Estimates for ideal, clean interfaces

Within ML-estimated r2SCAN+rVV10, hexagonal Ti(0001) grown on tetragonal SnF₄(001) (remark: this method failed a lab check: work of separation) is found to have a work of separation per unit area of 4.7 J/m².
Within ML-estimated r2SCAN+rVV10, tetragonal IrO₂(100) grown on tetragonal Cu₂HgGeS₄(110) (remark: this method failed a lab check: work of separation) is found to have a work of separation per unit area of 1.5 J/m².
Within ML-estimated r2SCAN+rVV10, Fm-3m CdF2(110) on C2/m Al2O3(100) is found to have a work of separation per unit area of 1.2 J/m².
Within ML-estimated r2SCAN+rVV10, P-421m AgYTe2(100) on Cmcm InBr(010) is found to have a work of separation per unit area of 0.3 J/m².
Within ML-estimated r2SCAN+rVV10, cubic PrHg(111) grown on rhombohedral Bi(011̄2) is found to have a work of separation per unit area of 1.8 J/m².
Within ML-estimated r2SCAN+rVV10, hexagonal Zr(0001) grown on cubic CaF₂(110) (remark: this method failed a lab check: work of separation) is found to have a work of separation per unit area of 0.9 J/m².
Within ML-estimated r2SCAN+rVV10, I4/mcm Ir3Si(110) on P-43m Cu3TaS4(100) (remark: this method failed a lab check: work of separation) is found to have a work of separation per unit area of 2.1 J/m².
Within ML-estimated r2SCAN+rVV10, orthorhombic YAlO₃(001) grown on tetragonal Ba₃SiO₅(112) is found to have a work of separation per unit area of 0.8 J/m².
Within ML-estimated r2SCAN+rVV10, tetragonal CuGaS₂(110) grown on cubic CaF₂(110) is found to have a work of separation per unit area of 0.8 J/m².
Ir(111) on a N-ended MoN(112̄0) (δ-MoN type) substrate was studied in ML-estimated r2SCAN+rVV10 (remark: this method has passed no lab check, and failed one on pairs that react), where its interface separation energy equals 2.6 J/m².
Within ML-estimated r2SCAN+rVV10, hexagonal Zr(101̄1) grown on tetragonal MoO₂(101) is found to have a work of separation per unit area of 4.2 J/m².
Within ML-estimated r2SCAN+rVV10, hexagonal PrBr₃(101̄0) grown on cubic C(111) is found to have a work of separation per unit area of 0.4 J/m².
tetragonal NbAs(001) grown on tetragonal BaO₂(001) was studied in ML-estimated r2SCAN+rVV10 (remark: this method failed a lab check: work of separation), where its work of separation per unit area equals 4.3 J/m².
Within ML-estimated r2SCAN+rVV10, Fm-3m NiSi2(111) on Fd-3m Bi2Ru2O7(111) is found to have a work of separation per unit area of 3.5 J/m².
Within ML-estimated r2SCAN+rVV10, cubic Al(111) grown on rhombohedral KErTe₂(112̄0) (remark: this method failed a lab check: work of separation) is found to have a work of separation per unit area of 0.6 J/m².
Within ML-estimated r2SCAN+rVV10, tetragonal Ti₂N(210) grown on cubic Al(111) is found to have a work of separation per unit area of 2.9 J/m².
Within ML-estimated r2SCAN+rVV10, I4/mcm CoSn2(110) on Im-3m Nb(110) is found to have a work of separation per unit area of 3.2 J/m².
orthorhombic TiB(101) grown on tetragonal LaCuOS(101) was studied in ML-estimated r2SCAN+rVV10 (remark: this method failed a lab check: work of separation), where its work of separation per unit area equals 2.5 J/m².
Pnma SrZnO2(100) on P-3m1 AgScSe2(0001) was studied in ML-estimated r2SCAN+rVV10, where its work of separation per unit area equals 1 J/m².
Within ML-estimated r2SCAN+rVV10, La(111) on Ni2Si(100) (Co2Si structure) (remark: this method has passed no lab check, and failed one on pairs that react) is found to have an interface separation energy of 3.2 J/m².
Within ML-estimated r2SCAN+rVV10, Cu(111) on TiSi(210) (FeB structure) (remark: this method has passed no lab check, and failed one on pairs that react) is found to have an interface separation energy of 2.9 J/m².
Within ML-estimated r2SCAN+rVV10, P42/mnm TaO2(101) on P63/mmc Na3As(0001) (remark: this method failed a lab check: work of separation) is found to have a work of separation per unit area of 0.6 J/m².
orthorhombic Pd₇Se₄(110) grown on hexagonal PtSn(101̄0) was studied in ML-estimated r2SCAN+rVV10, where its work of separation per unit area equals 2 J/m².
Within ML-estimated r2SCAN+rVV10, Ag(001) on a LiAlO₂(100) (γ-LiAlO2 type) substrate (remark: this method failed a lab check: a work of adhesion's change between two substrates) is found to have an interface separation energy of 0.5 J/m².
Within ML-estimated r2SCAN+rVV10, tetragonal Ni₃P(110) grown on hexagonal NbAu₂(112̄0) is found to have a work of separation per unit area of 3.2 J/m².
hexagonal TaSi₂(101̄1) grown on hexagonal ZrTe(112̄0) was studied in ML-estimated r2SCAN+rVV10, where its work of separation per unit area equals 2.1 J/m².
Within ML-estimated r2SCAN+rVV10, cubic Li(110) grown on hexagonal ZrNi₃(101̄1) is found to have a work of separation per unit area of 2.7 J/m².
Within ML-estimated r2SCAN+rVV10, P63/mmc Ti(0001) on R-3m Sb(0001) is found to have a work of separation per unit area of 1.9 J/m².
cubic Sr₃SnO(100) grown on hexagonal ScB₂(112̄0) was studied in ML-estimated r2SCAN+rVV10, where its work of separation per unit area equals 1.8 J/m².
monoclinic Pd₇Se₂(100) grown on cubic NdCd(111) was studied in ML-estimated r2SCAN+rVV10, where its work of separation per unit area equals 3.7 J/m².
Within ML-estimated r2SCAN+rVV10, tetragonal NbTe₄(111) grown on hexagonal PbI₂(0001) (remark: this method failed a lab check: work of separation) is found to have a work of separation per unit area of 0.2 J/m².
Within ML-estimated r2SCAN+rVV10, tetragonal Mo₂N(100) grown on cubic BaF₂(111) (remark: this method failed a lab check: work of separation) is found to have a work of separation per unit area of 0.7 J/m².